crystal & symmetry & case & theory & remark & result \\
\hline
hexagonal perovskite Ba$_5$Ta$_4$O$_{15}$ & - & N on the O site (N$_{\mathrm{O}}$) & ML-HSE06 & further charges may be stable & transition level above valence band (+1/0) 1.2 eV \\
non-crystalline Te$_{0.64}$Sn$_{0.28}$W$_{0.08}$O$_x$ & - & - & ML-r2SCAN & a learned potential made the glass & static dielectric constant 18 \\
non-crystalline arsenic-selenium (60 at.% As and 40 at.% Se) & - & - & ML-r2SCAN+D3 & a learned potential made the glass & formation energy 0.0 eV/atom \\
Mo$_2$C in contact with Si(110) & - & - & ML-r2SCAN with HSE06 band edges & this method failed a lab check & electron barrier 0.4 eV \\
As1 K2 S4 Tl2 & C2/m, monoclinic & - & ML-r2SCAN & - & hole mass 1.1 m_e \\
amorphous Ga48Sb7S45 & - & - & ML-r2SCAN+D3 & a learned potential made the glass & formation energy -0.6 eV/atom \\
C1 Hf2 N6 Sr2 Zr3 & P-6c2, hexagonal & - & ML-r2SCAN & - & estimated band gap 0.0 eV \\
C1 Rh3 Tb1 & Pm-3m, cubic & - & ML-r2SCAN, quasi-harmonic to first order & - & mean linear thermal expansion at 300 K by r2SCAN 9 10⁻⁶/K \\
non-crystalline Te$_{0.64}$Sc$_{0.36}$O$_x$ & - & - & an ML model of a learned potential & - & density 4.4 g/cm³ \\
CdS$_{0.375}$Se$_{0.5625}$Te$_{0.0625}$/In$_{0.375}$Al$_{0.3125}$Ga$_{0.3125}$As heterojunction grown on InP(001) & - & - & ML-HSE06 + SOC & this method failed a lab check & hole barrier from the first layer into the second -0.7 eV \\
Al2 Ga2 Zn1 & P4/nmm, tetragonal & - & ML-r2SCAN & - & energy of formation 0.1 eV per atom \\
Ge3 Ni5 O1 & P6$_3$/mcm, hexagonal & - & ML-r2SCAN & without LO-TO splitting & top optical phonon 458 cm⁻¹ \\
amorphous Fe43Ti35La22 oxide & - & - & ML-r2SCAN+rVV10 & a learned potential made the glass & formation energy -3.0 eV/atom \\
V$_3$Si in contact with AlGaN$_2$(10-10) & - & - & ML-r2SCAN with HSE06 band edges & this method failed a lab check & electron barrier 1.6 eV \\
amorphous Ti47Ba22Al17Y14 oxide & - & - & ML-r2SCAN+rVV10 & a learned potential made the glass & Young's modulus 86 GPa \\
(010) Ba1 O3 Pa1 surface & Pnma, orthorhombic & - & ML-r2SCAN & - & surface energy 0.9 J/m² \\